Estimates, from a fitted model

For each compound: ML-estimated CTE [10⁻⁶ K⁻¹]; ML-estimated volume per atom [Å^3]; ML-estimated formation energy [eV per atom]; ML-estimated highest optical mode frequency [cm^-1]
Mo0.98W0.02 | 5.2 15.5 -0.02 262
Nb0.6In0.4P0.95 | 9 18.2 -0.69 414
InFe3 | 14 14.0 0.05 258
Te0.899Ir0.101 [Fm-3m, no. 225] | 18 30 -0.08 178
CsAl2Cu3S5 | 15 21 -1.0 489
BCa0.13O6Sc2.87 | 7.1 11.1 -3.6 1162
TbFe6O6 | 11 11.3 -1.7 627
Nb5SiB2 | 7.5 14.1 -0.70 592
LiAlBi6S11 | 15 24 -0.55 407
Y2.97Sr0.03GaO6 | 10 13.4 -3.5 685
Na3BeI5 | 39 35 -1.2 409
K3DyN2 [Ibam] | 24 23 -0.47 412
MgGa0.03Ag0.95Sb0.97 | 21 23 -0.27 207
Al6Cu9Mn3O30W2 | 6.9 10.6 -2.0 824
Tm0.9Fe6Sn5.1Sb0.9 | 14 17.1 -0.16 281
cesium tribromide | 50 38 -1.1 234
Tb2Sn2Te7 | 14 32 -0.8 181
Ba3Ca6Ge7O19 | 10 15.3 -2.7 781
Ta3NbSn2Al2 | 8 18.1 -0.23 358
Ti2AsGa [P63/mmc] | 11 16.6 -0.80 347
Ni0.688Co0.172S | 13 14.9 -0.48 375
Al1.044Ni0.904Pt0.0384Au0.0096 | 13 12.3 -0.64 361
Co0.9Fe0.1O | 12 9.8 -1.3 503
CsY(WO4)2 | 10 14.1 -2.7 926